Properties predicted by machine learning for real and hypothetical materials (not simulated directly)

compound, space group, method, result
monoclinic rubidium lanthanum fluoride (Rb3LaF6), C2/m, ML-r²SCAN and r²SCAN+rVV10, optical dielectric constant 1.99
Ag3Ni2F7, I4/mmm, ML-r²SCAN and HSE06, optical dielectric constant 2.84
NH4SbO2, P21/c, ML-r²SCAN, r2SCAN electronic dielectric constant 3.54
orthorhombic yttrium silver sulfide (YAgS2), Imma, ML-HSE, optical dielectric constant 6.36
monoclinic strontium silver ruthenium fluoride (SrAg2RuF8), P2/m, ML-HSE, optical dielectric constant 2.74
hexagonal Li6GeMoS8, P63mc, ML-HSE, optical dielectric constant 4.04
orthorhombic Tb(SO3)Cl, Pnma, ML-r²SCAN, r2SCAN electronic dielectric constant 2.94
SrNd2ZnO5, I4/mcm, ML-r²SCAN, optical dielectric constant 4.33
orthorhombic ZrGe2O6, Pmn21, "ML-HSE06, on the structure from r²SCAN+U", optical dielectric constant 4.09
weberite-type Nd3NbO7, Cmcm, ML-r²SCAN+U and HSE06, optical dielectric constant 4.36
Al2Ag9Se4I6Cl, I-4m2, ML-r²SCAN, r2SCAN electronic dielectric constant 5.27
Ra3Hf2O7, I4/mmm, ML-r²SCAN, optical dielectric constant 4.21
Rb3Cu3As2, R-3m, ML-HSE, optical dielectric constant 5.91
tetragonal Li8Mn5Zn2NiO14, P4122, ML-PBEsol+U, optical dielectric constant 5.55
triclinic Rb2Na6HfSnO8, P1, ML-HSE, optical dielectric constant 2.69
monoclinic Ga(SeH)Se, Cc, "ML-HSE06, on the structure from r²SCAN", HSE06 electronic dielectric constant 5.33
NaMg(IO3)3, P-1, ML-r²SCAN and HSE06, optical dielectric constant 3.32
monoclinic In2GeTe6, C2/c, ML-r²SCAN, r2SCAN electronic dielectric constant 10.6
rhombohedral ordered MgTe0.5S0.5, R-3m, ML-r²SCAN, r2SCAN electronic dielectric constant 6.54
NiAl8W7O32, C2, ML-HSE, optical dielectric constant 4.91
tetragonal ordered MgSn0.75Ge0.25Sb2, I-42d, ML-r²SCAN and r²SCAN+rVV10, optical dielectric constant 12.7
AgBiCl4, C2/c, ML-r²SCAN and r²SCAN+rVV10, optical dielectric constant 4.04
Ba4YMo3O12, I4/m, ML-HSE, optical dielectric constant 5.69
Ag2CdMg3Ga2Se8, P1, ML-r²SCAN, optical dielectric constant 5.73